Estimates from a network trained on simulations for possibly hypothetical materials:

an ML model of a dielectric-dependent hybrid + spin-orbit coupling run on junction between β-In0.25Ga1.75O3 and β-Al1.25In0.5Ga0.25O3, (−201) orientation, at the in-plane lattice constant of β-Al0.75Ga1.25O3 (remark: this method failed a lab check) finished: valence band offset Ev(β-In0.25Ga1.75O3) − Ev(β-Al1.25In0.5Ga0.25O3) = 0.0 eV
an ML model of a dielectric-dependent hybrid + spin-orbit coupling run on Ba0.5Pb0.5Hf0.75Ti0.25O3/K0.5Ag0.5Nb0.5Sb0.5O3 on KTaO3(001) (remark: this method failed a lab check) finished: valence band offset Ev(Ba0.5Pb0.5Hf0.75Ti0.25O3) − Ev(K0.5Ag0.5Nb0.5Sb0.5O3) = 0.7 eV
an ML model of a dielectric-dependent hybrid + spin-orbit coupling run on β-Al1.25In0.5Ga0.25O3/β-In0.25Ga1.75O3 on β-Ga2O3(010) (remark: this method failed a lab check) finished: valence band offset Ev(β-Al1.25In0.5Ga0.25O3) − Ev(β-In0.25Ga1.75O3) = -0.1 eV
an ML model of a dielectric-dependent hybrid + spin-orbit coupling run on junction between KTa0.25Nb0.75O3 and CaSnO3, (001) orientation, at the in-plane lattice constant of Sr0.5Ca0.5SnO3 (remark: this method failed a lab check) finished: valence band offset Ev(KTa0.25Nb0.75O3) − Ev(CaSnO3) = 0.8 eV
an ML model of a dielectric-dependent hybrid + spin-orbit coupling run on junction between LaAl0.5Lu0.5O3 and KNbO3, (001) orientation, at the in-plane lattice constant of CaZrO3 (remark: this method failed a lab check) finished: valence band offset Ev(LaAl0.5Lu0.5O3) − Ev(KNbO3) = 0.1 eV
an ML model of a dielectric-dependent hybrid + spin-orbit coupling run on junction between PbSnO3 and CaHfO3, (001) orientation, at the in-plane lattice constant of K0.5Ag0.5NbO3 (remark: this method failed a lab check) finished: valence band offset Ev(PbSnO3) − Ev(CaHfO3) = 0.8 eV
an ML model of a dielectric-dependent hybrid + spin-orbit coupling run on junction between Ba0.5Sr0.5HfO3 and CaHf0.5Sn0.5O3, (001) orientation, at the in-plane lattice constant of Ba0.5Pb0.5Zr0.5Ge0.5O3 (remark: this method failed a lab check) finished: valence band offset Ev(Ba0.5Sr0.5HfO3) − Ev(CaHf0.5Sn0.5O3) = 0.2 eV
an ML model of a dielectric-dependent hybrid + spin-orbit coupling run on junction between PbHfO3 and KNbO3, (001) orientation, at the in-plane lattice constant of Ba0.5Pb0.5TiO3 (remark: this method failed a lab check) finished: valence band offset Ev(PbHfO3) − Ev(KNbO3) = 0.8 eV
an ML model of a dielectric-dependent hybrid + spin-orbit coupling run on junction between KTa0.25Sb0.75O3 and LaScO3, (001) orientation, at the in-plane lattice constant of PbSnO3 (remark: this method failed a lab check) finished: valence band offset Ev(KTa0.25Sb0.75O3) − Ev(LaScO3) = -0.3 eV
an ML model of a dielectric-dependent hybrid + spin-orbit coupling run on junction between β-In0.5Ga1.5O3 and β-AlIn0.5Ga0.5O3, (−201) orientation, at the in-plane lattice constant of β-Al0.75In0.5Ga0.75O3 (remark: this method failed a lab check) finished: valence band offset Ev(β-In0.5Ga1.5O3) − Ev(β-AlIn0.5Ga0.5O3) = 0.1 eV
an ML model of a dielectric-dependent hybrid + spin-orbit coupling run on β-Al1.25In0.25Ga0.5O3/β-Al0.5Ga1.5O3 on β-Al0.25In0.25Ga1.5O3(−201) (remark: this method failed a lab check) finished: valence band offset Ev(β-Al1.25In0.25Ga0.5O3) − Ev(β-Al0.5Ga1.5O3) = -0.1 eV
an ML model of a dielectric-dependent hybrid + spin-orbit coupling run on PbZrO3/PbTi0.5Ge0.5O3 on SrZrO3(001) (remark: this method failed a lab check) finished: valence band offset Ev(PbZrO3) − Ev(PbTi0.5Ge0.5O3) = 0.0 eV
an ML model of a dielectric-dependent hybrid + spin-orbit coupling run on junction between β-In0.5Ga1.5O3 and β-Ga2O3, (001) orientation, at the in-plane lattice constant of β-Ga2O3 (remark: this method failed a lab check) finished: valence band offset Ev(β-In0.5Ga1.5O3) − Ev(β-Ga2O3) = 0.1 eV
an ML model of a dielectric-dependent hybrid + spin-orbit coupling run on junction between SrSnO3 and LaAl0.25Sc0.75O3, (001) orientation, at the in-plane lattice constant of Ba0.5Pb0.5Sn0.5Ti0.5O3 (remark: this method failed a lab check) finished: valence band offset Ev(SrSnO3) − Ev(LaAl0.25Sc0.75O3) = -0.7 eV
an ML model of a dielectric-dependent hybrid + spin-orbit coupling run on junction between LaLuO3 and CaSnO3, (001) orientation, at the in-plane lattice constant of SrZr0.75Sn0.25O3 (remark: this method failed a lab check) finished: valence band offset Ev(LaLuO3) − Ev(CaSnO3) = 1.1 eV
an ML model of a dielectric-dependent hybrid + spin-orbit coupling run on junction between YScO3 and SrZrO3, (001) orientation, at the in-plane lattice constant of AgTa0.25Nb0.75O3 (remark: this method failed a lab check) finished: valence band offset Ev(YScO3) − Ev(SrZrO3) = 0.6 eV
an ML model of a dielectric-dependent hybrid + spin-orbit coupling run on junction between Ba0.5Pb0.5TiO3 and NaSbO3, (001) orientation, at the in-plane lattice constant of KTa0.25Nb0.75O3 (remark: this method failed a lab check) finished: valence band offset Ev(Ba0.5Pb0.5TiO3) − Ev(NaSbO3) = 1.5 eV
an ML model of a dielectric-dependent hybrid + spin-orbit coupling run on junction between LaAl0.5Lu0.5O3 and KTa0.75Nb0.25O3, (001) orientation, at the in-plane lattice constant of NdScO3 (remark: this method failed a lab check) finished: valence band offset Ev(LaAl0.5Lu0.5O3) − Ev(KTa0.75Nb0.25O3) = 0.2 eV
an ML model of a dielectric-dependent hybrid + spin-orbit coupling run on junction between Na0.5Ag0.5TaO3 and K0.5Ag0.5Nb0.5Sb0.5O3, (001) orientation, at the in-plane lattice constant of PrScO3 (remark: this method failed a lab check) finished: valence band offset Ev(Na0.5Ag0.5TaO3) − Ev(K0.5Ag0.5Nb0.5Sb0.5O3) = 0.3 eV
an ML model of a dielectric-dependent hybrid + spin-orbit coupling run on junction between PbHf0.75Sn0.25O3 and PbSnO3, (001) orientation, at the in-plane lattice constant of LaYO3 (remark: this method failed a lab check) finished: valence band offset Ev(PbHf0.75Sn0.25O3) − Ev(PbSnO3) = 0.1 eV
an ML model of a dielectric-dependent hybrid + spin-orbit coupling run on junction between Ba0.5Ca0.5TiO3 and PbHf0.75Ti0.25O3, (001) orientation, at the in-plane lattice constant of SrTiO3 (remark: this method failed a lab check) finished: valence band offset Ev(Ba0.5Ca0.5TiO3) − Ev(PbHf0.75Ti0.25O3) = -0.8 eV
an ML model of a dielectric-dependent hybrid + spin-orbit coupling run on junction between β-In0.25Ga1.75O3 and β-Al1.25Ga0.75O3, (−201) orientation, at the in-plane lattice constant of β-Al0.5Ga1.5O3 (remark: this method failed a lab check) finished: valence band offset Ev(β-In0.25Ga1.75O3) − Ev(β-Al1.25Ga0.75O3) = 0.5 eV
an ML model of a dielectric-dependent hybrid + spin-orbit coupling run on junction between K0.5Ag0.5TaO3 and AgNbO3, (001) orientation, at the in-plane lattice constant of AgNbO3 (remark: this method failed a lab check) finished: valence band offset Ev(K0.5Ag0.5TaO3) − Ev(AgNbO3) = -0.6 eV
an ML model of a dielectric-dependent hybrid + spin-orbit coupling run on junction between KTa0.5Sb0.5O3 and CaSnO3, (001) orientation, at the in-plane lattice constant of Sr0.5Ca0.5TiO3 (remark: this method failed a lab check) finished: valence band offset Ev(KTa0.5Sb0.5O3) − Ev(CaSnO3) = 0.0 eV
an ML model of a dielectric-dependent hybrid + spin-orbit coupling run on junction between K0.5Na0.5Nb0.75Sb0.25O3 and BaGeO3, (001) orientation, at the in-plane lattice constant of PbHf0.75Sn0.25O3 (remark: this method failed a lab check) finished: valence band offset Ev(K0.5Na0.5Nb0.75Sb0.25O3) − Ev(BaGeO3) = -0.2 eV
an ML model of a dielectric-dependent hybrid + spin-orbit coupling run on junction between PbHf0.5Ti0.5O3 and CaZrO3, (001) orientation, at the in-plane lattice constant of Sr0.5Pb0.5SnO3 (remark: this method failed a lab check) finished: valence band offset Ev(PbHf0.5Ti0.5O3) − Ev(CaZrO3) = 1.3 eV
an ML model of a dielectric-dependent hybrid + spin-orbit coupling run on β-Al0.75Ga1.25O3/β-Al1.5Ga0.5O3 on β-Al1.25In0.5Ga0.25O3(001) (remark: this method failed a lab check) finished: valence band offset Ev(β-Al0.75Ga1.25O3) − Ev(β-Al1.5Ga0.5O3) = 0.2 eV
an ML model of a dielectric-dependent hybrid + spin-orbit coupling run on junction between Ba0.5Sr0.5TiO3 and Ba0.5Pb0.5TiO3, (001) orientation, at the in-plane lattice constant of SrTiO3 (remark: this method failed a lab check) finished: valence band offset Ev(Ba0.5Sr0.5TiO3) − Ev(Ba0.5Pb0.5TiO3) = -0.8 eV
an ML model of a dielectric-dependent hybrid + spin-orbit coupling run on junction between PbHfO3 and KTa0.75Sb0.25O3, (001) orientation, at the in-plane lattice constant of BaSn0.25Ti0.75O3 (remark: this method failed a lab check) finished: valence band offset Ev(PbHfO3) − Ev(KTa0.75Sb0.25O3) = 1.1 eV
an ML model of a dielectric-dependent hybrid + spin-orbit coupling run on AgNbO3/KNbO3 on Sr0.5Pb0.5TiO3(001) (remark: this method failed a lab check) finished: valence band offset Ev(AgNbO3) − Ev(KNbO3) = 0.8 eV
an ML model of a dielectric-dependent hybrid + spin-orbit coupling run on junction between CaHfO3 and BaSn0.25Ti0.75O3, (001) orientation, at the in-plane lattice constant of KTa0.25Nb0.75O3 (remark: this method failed a lab check) finished: valence band offset Ev(CaHfO3) − Ev(BaSn0.25Ti0.75O3) = -0.4 eV
an ML model of a dielectric-dependent hybrid + spin-orbit coupling run on junction between β-Al0.5In0.25Ga1.25O3 and β-Al0.75Ga1.25O3, (−201) orientation, at the in-plane lattice constant of β-Al0.5Ga1.5O3 (remark: this method failed a lab check) finished: valence band offset Ev(β-Al0.5In0.25Ga1.25O3) − Ev(β-Al0.75Ga1.25O3) = 0.3 eV